Estimated by a model fitted to DFT

| Compound | Functional | Remark | Interface separation energy [J m⁻²] |
|---|---|---|---|
| TbMg(110) deposited on zirconium(0001) | ML-r2SCAN+rVV10 | - | 2.32 |
| MgPd(111) deposited on niobium-tin(100) | ML-r2SCAN+rVV10 | - | 3.39 |
| MgAg(100) deposited on platinum(100) | ML-r2SCAN+rVV10 | - | 4.02 |
| pentatitanium trisilicide (0001) deposited on FeAl6(001) | ML-r2SCAN+rVV10 | - | 3.34 |
| MgAu(111) deposited on V2GaC(0001) | ML-r2SCAN+rVV10 | - | 3.27 |
| actinium(111) deposited on platinum(110) | ML-r2SCAN+rVV10 | - | 4.74 |
| FeAl3Si2(110) deposited on ZnPdF6(0001) | ML-r2SCAN+rVV10 | this method failed a lab check: work of separation | 4.97 |
| molybdenum diboride (10-11) deposited on tantalum diboride (10-11) | ML-r2SCAN+rVV10 | - | 4 |
| PtCoO2(0001) deposited on tantalum hemicarbide (10-10) | ML-r2SCAN+rVV10 | - | 7.84 |
| Ba4As2O(110) deposited on tetragonal germanium dioxide (100) | ML-r2SCAN+rVV10 | - | 0.76 |
| titanium(10-10) deposited on In4Sn3O12(001) | ML-r2SCAN+rVV10 | this method failed a lab check: work of separation | 4.81 |
| LiPb(10-11) deposited on TiW(100) [bcc (100)] | ML-r2SCAN+rVV10 | - | 2.37 |